Surrogate-model predictions

Calculations on a complex of carbon-site gallium and the fluorine interstitial (Ga_C–Fᵢ) in 4H-SiC (P6₃mc, hexagonal) with surrogate HSE06 yield a binding energy (positive if they attract) (between neutral defects) of 2.29 eV.